AlIn2N3 (space group P2)
functional: ML-r2SCAN+SOC
CB spin splitting: 0.0 meV

Sr3Si7Ga4 (space group No. 12)
functional: ML-DFT (r2SCAN)
ε2 at 2 eV excluding the intraband (Drude) term: 23.7

Zn12Re4Si4MoW3 (space group No. 1)
functional: ML-DFT (r2SCAN)
ε2 at 5 eV excluding the intraband (Drude) term: 14.2

ReDy3Cl7 (space group No. 20)
functional: ML-hybrid DFT (HSE06)
remark: 4f levels left out
predicted smallest direct band-gap energy Eg,dir: 1.44 eV

BaNi2P2O8 (space group No. 148)
functional: ML-r2SCAN+U and HSE06
IR intensity of the most intense mode: 4002 km/mol

InGaP (31.25% In)–In0.6875Al0.25Ga0.0625As heterointerface grown on InP(001)
functional: ML-HSE06+SOC
predicted bandgap of In0.3125Ga0.6875P: 1.21 eV

Ag5Ca4Ge3 (space group No. 8)
functional: ML-DFT (r2SCAN)
ħω_p (max): 3.09 eV

BaAu5Ge2 (space group Immm)
functional: ML-DFT (r2SCAN)
volume-normalized absorption cross section of a small nanosphere in water (400–700 nm): 19.0 μm²/μm³

SnPd2SrP (space group No. 129)
functional: ML-DFT (r2SCAN)
average interband ε₂ between 800 and 2500 nm: 27.2

Ra2O3H2 (space group No. 164)
functional: ML-r2SCAN+SOC
r²SCAN energy gap with spin-orbit interaction: 3.04 eV

NiSr2F6 (space group No. 61)
functional: ML-r2SCAN+U+rVV10
maximum on-site magnetic moment: 1.74 μB

ZnScBaSbO6(001) (space group No. 2)
functional: ML-DFT (r2SCAN)
predicted band gap at the surface: 3.26 eV

Au2Ga5In2Ce2Ca2 (space group No. 65)
functional: ML-DFT (r2SCAN)
ε2 at 3 eV excluding the intraband (Drude) term: 13.3

Be4Na3RbCl12 (space group No. 155)
functional: ML-r2SCAN+rVV10 shifted to the HSE06 gap
ideal solar cell efficiency for a 0.5 μm thick absorber with direct absorption only: 0.0 %

Ga4PdIr2Sr (space group No. 166)
functional: ML-DFT (r2SCAN)
ε2 at 1 eV excluding the intraband (Drude) term: 29.5

MnCs4Br6 (space group No. 1)
functional: ML-r2SCAN+U+rVV10 and HSE06
electronic polarisability: 38.0 Å³ per formula unit

CaLaNi4Si2 (space group P-6m2)
functional: ML-DFT (r2SCAN)
volume-normalized absorption cross section of a small nanosphere in water (700–1350 nm): 6.60 μm²/μm³

MgN (space group No. 12), at 300 K
functional: ML-DFT (r2SCAN)
lattice thermal diffusivity (D_lat): 6.4 mm²/s

PtNbZrSi2 (space group No. 12)
functional: ML-DFT (r2SCAN)
single-crystal elastic constant C12: 147 GPa

CaNi2Sn2 (space group C2/m)
functional: ML-DFT (r2SCAN)
Poisson's ratio: 0.346

AgCdYSi2 (space group No. 119)
functional: ML-DFT (r2SCAN)
real dielectric function ε1(633 nm): 4.7

Sr2PaBi2AsO10 (space group R-3), at 300 K
functional: ML-DFT (r2SCAN)
median vg of heat-carrying phonons: 2.15 km s⁻¹

ZrZn8Ni6Ge5Au (space group No. 99)
functional: ML-DFT (r2SCAN)
real dielectric function ε1(633 nm): -1.3

57Al2O3–29.9La2O3–13.1HfO2 glass (mol%)
functional: ML-r2SCAN with HSE06's shift
remark: a learned potential made the glass; this method failed a lab check
refractive index n at λ = 633 nm: 1.841